These calculated values have been blurred a little, so none is exact.

In the case of carbon substituting for oxygen paired with hydrogen at an interstitial site (C_O–Hᵢ) in hafnium oxide HfO₂ (Pca2₁, No. 29), the binding energy E_b ((C_O–Hᵢ)³⁺ from C_O²⁺ + Hᵢ⁺, > 0 is attractive) from approximate HSE06 is about 0.71 eV.
Question: For Ga incorporated on Ge or Si sites at the boundary between the Ge layer and the underlying Si(110) (0.8×10¹⁴ per cm²), what is the segregation energy relative to bulk germanium in approximate r2SCAN? Answer: 0.12 eV.
The approximate r2SCAN functional places the bulk-to-interface segregation energy ΔE_seg (Si₀.₇₅Ge₀.₂₅ bulk reference) for a substitutional Al impurity (Ge or Si site) at the Si₀.₇₅Ge₀.₂₅-on-Si(110) interface (0.6×10¹⁴ per cm²) (remark: the alloy is an ordered stand-in) at about 0.00 eV.
In this work, the energy barrier for migration within the (0 0 1) plane for nitrogen diffusing interstitially in rhombohedral YOF (3- charge state) (remark: In r2SCAN a form with the displaced host atom further from the guest, or the host further rearranged, lies up to 0.5 eV below the lowest compact form; In r2SCAN the search met a form with two or more host atoms on other elements' sites, 1.3 eV under the path's top) at the approximate HSE06 level is 1.96 eV.
The approximate HSE06 with spin–orbit coupling data give the valence band offset E_v(first layer) − E_v(second layer) for the GaAs–AlₓGa₁₋ₓAs (x = 0.1875) heterointerface, (110) orientation, at the in-plane lattice constant of Al₀.₁₈₇₅Ga₀.₈₁₂₅As as about 0.10 eV.
With exchange and correlation described by approximate r2SCAN, the change in the band discontinuities ΔE_v and ΔE_c (Al₀.₂₅Ga₀.₇₅As minus GaAs) for N replacing As at the interface between Al₀.₂₅Ga₀.₇₅As and the GaAs(001) substrate (1.56×10¹⁴ per cm²) is 0.06 eV.
Modelling an interstitial fluorine atom at the interface of AlN grown on (0001)-oriented GaN (2.85×10¹⁴ per cm²) with approximate HSE06, one finds that the bulk-to-interface segregation energy ΔE_seg (GaN bulk reference) is -0.54 eV.
The approximate r2SCAN data give the migration energy (E_m) for three-dimensional transport for nickel-vacancy-assisted migration of nickel-site vanadium in Ni as about 1.3 eV.
As for oxygen-vacancy-assisted migration of oxygen-site nitrogen in bixbyite Y₂O₃ (1- charge state) (remark: At the highest saddle the closed shell isn't the lowest electronic state), the highest saddle-point energy for solute jumps with approximate r2SCAN comes out at about 2.40 eV.
If approximate r2SCAN+rVV10 with HSE06 band edges is used for a LaOCl/ZnPS₃ van der Waals heterostructure (remark: this method failed a lab check: barrier for holes), the resulting valence band offset E_v(bottom layer) − E_v(top layer) is 1.4 eV.
